Machine-learning estimates, not calculations

crystal & symmetry & case & functional & association energy (F$_{O}$ (q = +1) + Cu$_{i}$ (q = +1) -> (F$_{O}$-Cu$_{i}$) (q = +2), energy released on pairing) [eV] \\
\hline
θ-Al2O3 & C2/m & F on O's site next to interstitial Cu & ML-DFT-HSE06 & -0.4 \\